Estimates for ideal, clean interfaces

| compound | theory | remark | work of separation [J/m²] |
|---|---|---|---|
| orthorhombic VB(010) on a rhombohedral BiAlO$_{3}$(11$\bar{2}$0) substrate | surrogate r2SCAN+rVV10 | this method failed a lab check: work of separation | 3.52 |
| Pm-3m ScPd3(100) on R-3c Zr3O(10-11) | surrogate r2SCAN+rVV10 | - | 3.8 |
| cubic CdTe(110) on an orthorhombic Ag$_{2}$O$_{3}$(110) substrate | surrogate r2SCAN+rVV10 | - | 2.12 |
| hexagonal Mg(10$\bar{1}$1) on a hexagonal TiB$_{2}$(0001) substrate | surrogate r2SCAN+rVV10 | - | 3.33 |